Learned estimates of DFT results for known or invented materials (not calculations)

- CuAg3Au2 (space group P-1): ML-HSE06 estimated E_gap 0.0 eV
- MgSn2Se5 (space group C2/m): ML-r2SCAN+rVV10 E_form -0.7 eV/atom
- amorphous Ta60Al35Sc5 oxynitride with 22% N: ML-r²SCAN (remark: a learned potential made the glass) per-atom formation energy -2.5 eV/atom
- KNbO3–BiScO3 heterointerface on CaTiO3(001): an ML model of a dielectric-dependent hybrid+SOC (remark: this method failed a lab check) barrier height for electrons going from the first layer to the second layer 1.6 eV